Predictions of a model fitted to DFT for materials that may not exist (not calculations).

Calculations on Pr3TaSi3B15 (space group Fmm2, #42) with ML-r2SCAN yield a product of electrical resistivity ρ and carrier mean free path λ of 26.3 ×10⁻¹⁶ Ω m². With ML-r2SCAN+rVV10, we obtain for amorphous Ge16Al20P14Se50 (remark: a learned potential made the glass) an average number of nearest neighbors per atom of 3.2. With ML-r2SCAN, we obtain for Ca2Ag3Bi4Al (space group P-4m2, #115) an imaginary relative permittivity (2nk) at 633 nm of 20.3. With ML-r2SCAN, we obtain for ZnSi (space group Cmcm) a 633 nm reflectance of 54.6 %. With ML-HSE06, we obtain for Zr2Ni2AlSb (space group I-42d, #122) an electronic polarisability of 22.4 Å³ per formula unit. With ML-r2SCAN, we obtain for CrZr2Pt (space group I-4m2, #119) a maximum spin moment within an atomic sphere of 2.60 μ_B. Calculations on BaRhTaO6 (space group P312, #149) with ML-r2SCAN and HSE06 yield a largest longitudinal piezoelectric modulus d of 4.3 pC/N. Calculations on ClAu2F12 (space group C2, #5) with ML-r2SCAN+rVV10 and r2SCAN yield a max. e31,f (clamped film) of 0.133 C m⁻².